Estimates for ideal, clean interfaces

At the ML-predicted r2SCAN+rVV10 level, CaI2(0001) on a CaF2(110) substrate shows a work of interfacial separation of 0.2 J/m². At the ML-predicted r2SCAN+rVV10 level, MnF2(100) on a PbTe(100) substrate shows a work of interfacial separation of 0.3 J/m². At the ML-predicted r2SCAN+rVV10 level, MgPd(111) on a MgAl2Se4(0001) substrate (remark: this method failed a lab check: work of separation) shows a work of interfacial separation of 0.7 J/m². At the ML-predicted r2SCAN+rVV10 level, P4mm BaTiO3(100) on R-3 La4Ti3O12(10-14) shows a work of interfacial separation of 1.6 J/m².